Surrogate-model predictions

Within surrogate r2SCAN+rVV10, Fm-3m Fe3Si(111) on C2/m MnPS3(001) (remark: this method failed a lab check: work of separation) is found to have a work of separation of 1.65 J/m².

Within surrogate r2SCAN+rVV10, a cubic HfMo2(100)/tetragonal CoPt(100) junction is found to have a work of separation of 4.95 J/m².

Within surrogate r2SCAN+rVV10, a cubic TlCl(110)/tetragonal Cu2CdSnS4(001) junction is found to have a work of separation of 0.46 J/m².

Pm-3m LaMg(100) on Pnma CaSnO3(001) was studied in surrogate r2SCAN+rVV10 (remark: this method failed a lab check: work of separation), where its work of separation equals 3.58 J/m².

Within surrogate r2SCAN+rVV10, a cubic Ir(111)/orthorhombic Y4C5(100) junction is found to have a work of separation of 2.91 J/m².

an orthorhombic ScAlO3(110)/rhombohedral TeO3(0001) junction was studied in surrogate r2SCAN+rVV10, where its work of separation equals 2.31 J/m².

a cubic Bi12SiO20(100)/cubic Rb2PtCl6(100) junction was studied in surrogate r2SCAN+rVV10, where its work of separation equals 0.32 J/m².

a tetragonal TaO2(101)/trigonal Ti2O(10-10) junction was studied in surrogate r2SCAN+rVV10, where its work of separation equals 3.89 J/m².

Within surrogate r2SCAN+rVV10, Cmcm TlI(001) on C2/m CuNbO3(110) is found to have a work of separation of 0.58 J/m².

a tetragonal CaHI(001)/hexagonal GaN(11-20) junction was studied in surrogate r2SCAN+rVV10, where its work of separation equals 0.27 J/m².

a cubic ErMg(100)/orthorhombic SrNb6O16(010) junction was studied in surrogate r2SCAN+rVV10 (remark: this method failed a lab check: work of separation), where its work of separation equals 4.21 J/m².

a tetragonal MnPd(001)/cubic InP(110) junction was studied in surrogate r2SCAN+rVV10 (remark: this method failed a lab check: work of separation), where its work of separation equals 2.39 J/m².